Estimated by a model fitted to DFT

hexagonal Ti3AlC2(0001) grown on cubic LuRh2(100)
functional: ML-predicted r2SCAN+rVV10
work of separation: 4.27 J/m²

hexagonal TaB2(10-11) grown on orthorhombic Nb5B6(010)
functional: ML-predicted r2SCAN+rVV10
work of separation: 3.98 J/m²

hexagonal Lu(10-10) grown on orthorhombic Cr3C(010)
functional: ML-predicted r2SCAN+rVV10
work of separation: 4.22 J/m²

Pnnm FeAs2(101) on P4/nmm PbClF(001)
functional: ML-predicted r2SCAN+rVV10
work of separation: 0.54 J/m²

Pm-3m Ti3AlC(110) on P4/nmm BiOI(001)
functional: ML-predicted r2SCAN+rVV10
remark: this method failed a lab check: work of separation
work of separation: 1.29 J/m²

Co(0001)/MoO2(−101)
functional: ML-predicted r2SCAN+rVV10
remark: this method has passed no lab check, and failed one on pairs that react
work of separation: 1.96 J/m²

Pm-3m PrHg(100) on I-4 ZnAl2Te4(100)
functional: ML-predicted r2SCAN+rVV10
remark: this method failed a lab check: work of separation
work of separation: 1.71 J/m²

tetragonal ZrO2(101) grown on rhombohedral CsICl2(01-12)
functional: ML-predicted r2SCAN+rVV10
work of separation: 0.4 J/m²

trigonal Ni2In3(10-10) grown on hexagonal YSi2(11-20)
functional: ML-predicted r2SCAN+rVV10
work of separation: 2.06 J/m²

I4/m Hf5Te4(110) on P4/mbm Nb3Si2(111)
functional: ML-predicted r2SCAN+rVV10
work of separation: 2.28 J/m²

cubic Li(100) grown on cubic Ir(111)
functional: ML-predicted r2SCAN+rVV10
work of separation: 3.39 J/m²

tetragonal Ba2ZrS4(001) grown on tetragonal CaHCl(001)
functional: ML-predicted r2SCAN+rVV10
work of separation: 0.24 J/m²

monoclinic Pt3Si(110) grown on trigonal SiO2(10-10)
functional: ML-predicted r2SCAN+rVV10
remark: this method failed a lab check: work of separation
work of separation: 2.6 J/m²

hexagonal ThNi2(0001) grown on hexagonal NiSb(0001)
functional: ML-predicted r2SCAN+rVV10
work of separation: 4.5 J/m²

cubic PrMg2(100) grown on cubic YbHg(110)
functional: ML-predicted r2SCAN+rVV10
work of separation: 1.83 J/m²

cubic Nb(100) grown on cubic TmIn3(100)
functional: ML-predicted r2SCAN+rVV10
work of separation: 3.43 J/m²

cubic AlAs(110) grown on rhombohedral KHoS2(10-14)
functional: ML-predicted r2SCAN+rVV10
work of separation: 0.68 J/m²

Fd-3m Ge(100) on Fm-3m MnSe(100)
functional: ML-predicted r2SCAN+rVV10
work of separation: 0.97 J/m²

orthorhombic IrGe(011) grown on tetragonal MgF2(110)
functional: ML-predicted r2SCAN+rVV10
remark: this method failed a lab check: work of separation
work of separation: 0.45 J/m²

W(110) (Im-3m) grown on rhombohedral CuRhO2(10-14)
functional: ML-predicted r2SCAN+rVV10
remark: this method failed a lab check: work of separation
work of separation: 4.22 J/m²

tetragonal MoSi2(110) grown on rhombohedral LaAlO3(01-12)
functional: ML-predicted r2SCAN+rVV10
remark: this method failed a lab check: work of separation
work of separation: 1.47 J/m²

Pm-3m FeNi3(110) on Fm-3m Ag(111)
functional: ML-predicted r2SCAN+rVV10
work of separation: 2.57 J/m²

cubic Co2MnSn(111) grown on cubic GaAs(111)B
functional: ML-predicted r2SCAN+rVV10
remark: this method failed a lab check: work of separation
work of separation: 2.97 J/m²

trigonal SrMg2Sb2(10-11) grown on orthorhombic Si2N2O(010)
functional: ML-predicted r2SCAN+rVV10
work of separation: 1.67 J/m²

Pnma Ni2Si(100) on P4/mbm RbAlF4(001)
functional: ML-predicted r2SCAN+rVV10
remark: this method failed a lab check: work of separation
work of separation: 0.26 J/m²

tetragonal Hf3Ge2(110) grown on hexagonal YSi2(11-20)
functional: ML-predicted r2SCAN+rVV10
work of separation: 2.58 J/m²

cubic Yb(100) grown on GaSe(0001) (P-6m2)
functional: ML-predicted r2SCAN+rVV10
remark: this method failed a lab check: work of separation
work of separation: 1.02 J/m²

orthorhombic Ti3B4(001) grown on tetragonal LuPO4(110)
functional: ML-predicted r2SCAN+rVV10
remark: this method failed a lab check: work of separation
work of separation: 1.39 J/m²

cubic TaIr3(110) grown on cubic GaSb(110)
functional: ML-predicted r2SCAN+rVV10
remark: this method failed a lab check: work of separation
work of separation: 3.13 J/m²

orthorhombic ZrSi(001) grown on cubic PrB6(111)
functional: ML-predicted r2SCAN+rVV10
work of separation: 1.99 J/m²

cubic C(110) grown on cubic YNiBi(100)
functional: ML-predicted r2SCAN+rVV10
work of separation: 2.73 J/m²

cubic Sc3InN(100) grown on orthorhombic TcP3(100)
functional: ML-predicted r2SCAN+rVV10
remark: this method failed a lab check: work of separation
work of separation: 2.43 J/m²